Every entry in this file is a machine-learned estimate of what the listed functional would return, not a calculated or measured result. Some random noise has been added.

For Be occupying one Si site at the interface between Co and SiGe(110) (remark: an idealized interface), we find the ML-predicted r2SCAN interfacial dopant segregation energy to be about -1.09 eV.
Based on ML-predicted r2SCAN, the interfacial segregation energy for substitutional Mg at the interface of NiGe (MnP type) on Ge(111) (remark: an idealized interface) is estimated at -1.85 eV.
Evaluating the interface segregation energy for the ScGa3/Si(110) interface with a single Nb interstitial (remark: an idealized interface) with ML-predicted r2SCAN gives about -2.19 eV.
With ML-predicted r2SCAN, the best-site segregation energy for substitutional N on the Si site at the interface of PdSi on Si(110) (remark: an idealized interface) is -2.23 eV.
Result for one F atom in an interstitial position at the SiGe(110) face beneath a layer of RuO2 (remark: an idealized interface), ML-predicted r2SCAN level, minimum segregation energy (interface minus semiconductor interior, at the most favourable site): -1.5 eV.
System: the Zr interstitial at the interface of Si(110) with an overlayer of ErSi (remark: an idealized interface); functional: ML-predicted r2SCAN; interfacial segregation energy: -1.3 eV.
In ML-predicted r2SCAN, the bulk-to-interface segregation energy associated with the C_i defect located at the Si(111)/K boundary (remark: an idealized interface) is -1.2 eV.
Q: What is the ML-predicted r2SCAN solute segregation energy (energy with the dopant at its preferred interface site less that with it in the semiconductor) for a substitutional C atom where Ti2Ga3 meets Ge(111) (remark: an idealized interface)? A: -0.9 eV.
Note on the W interstitial at the Si(110) face beneath a layer of WGe2 (MoSi2 type) (remark: an idealized interface): interfacial dopant segregation energy with ML-predicted r2SCAN is about -1.3 eV.
The ML-predicted r2SCAN value of the interfacial segregation energy for interstitial Ti at the Nb3Ge (A15)/Si(111) interface (remark: an idealized interface) is -2.7 eV.
The entry for a single Ru interstitial where V3Ge meets Si(110) (remark: an idealized interface) records the ML-predicted r2SCAN dopant segregation energy (best interface site relative to the semiconductor interior, negative if the interface is preferred) as -2.2 eV.
Method: ML-predicted r2SCAN; property: segregation energy (final minus initial energy as the dopant leaves the semiconductor interior for the best interface site); structure: Ge at a site normally held by Si at an interface site in the VCoSi/Si(111) stack (remark: an idealized interface); value: -0.09 eV.
ML-predicted r2SCAN | Al on the Si sublattice at the junction of Os and Si(001) (remark: an idealized interface) | interface segregation energy | -1.9 eV
With ML-predicted r2SCAN, the interfacial segregation energy (energy at the preferred interface site, taking the semiconductor interior as zero) for the Pt5Ga3/Si(001) interface with Al substituting for Si (remark: an idealized interface) is -1.7 eV.
